ML estimates.

titanium dioxide (101) (rutile type)/antimony (0001) interface by ML-r²SCAN+rVV10 with HSE06 band edges -> electron barrier 0.53 eV
MgSe/AlAs0.3125P0.1875Sb0.5 on GaAs(001) by ML-HSE06 with spin–orbit coupling (remark: this method failed a lab check) -> electron barrier from the first layer into the second -0.15 eV
AlGaK2O4 (C2/m, No. 12), temperature: 300 by ML-r2SCAN -> mean lattice thermal conductivity with one isotope of each element at 300 K by the Boltzmann equation in r2SCAN 3.3 W/(m K)
junction between In0.125Ga0.875As0.25Sb0.75 and Hg0.375Zn0.4375Cd0.1875S, coherently strained to (001)-oriented InP by ML-HSE06 with spin–orbit coupling (remark: this method failed a lab check) -> electron barrier from the first layer into the second -0.59 eV
HfNb3O6 (R-3) by ML-r²SCAN+U -> electronic permittivity 6.11
RuGe (P2_13, No. 198), substitutional Ga on the Ge site by ML-DD-RSH-CAM (remark: further charges may be stable) -> transition level above valence band (0/-1) 0.00 eV
ZrTa11Ge24(130) (C2, No. 5) by ML-r2SCAN -> surface energy 1.53 J/m²
I4/mcm Co2B(110) on I4/mmm Ba4As2O(001) by ML-r²SCAN+rVV10 with HSE06 band edges (remark: this method failed a lab check) -> electron barrier 0.18 eV
In0.25Ga0.75As0.5P0.5/GaAs0.875P0.125 on In0.125Al0.875As(001) by ML-HSE06 with spin–orbit coupling (remark: this method failed a lab check) -> hole barrier from the first layer into the second -0.18 eV
GdAlO3 (Pna21), O vacancy by ML-DD-RSH-CAM (remark: further charges may be stable) -> transition level above valence band (+1/0) 5.02 eV
Ti2La3N6(110) (I4/mmm, No. 139) by ML-r2SCAN -> surface energy 1.14 J/m²
MnTiGeAs4Se13 (C2, No. 5) by ML-r²SCAN+rVV10 -> formation energy -0.35 eV per atom